{"formula": "PrAsO3", "sg": "P2_1/m", "xc": "ML-r²SCAN", "incompressibility [GPa]": 113}
{"formula": "Sc12InSn3Pd16", "sg": "P4/mmm", "xc": "ML-r²SCAN", "incompressibility [GPa]": 125}
{"formula": "MnNi3Zn12", "sg": "P4/mmm", "xc": "ML-r²SCAN", "incompressibility [GPa]": 123}
{"formula": "P3TeS2", "sg": "P-3m1", "xc": "ML-r2SCAN+rVV10", "incompressibility [GPa]": 24.1}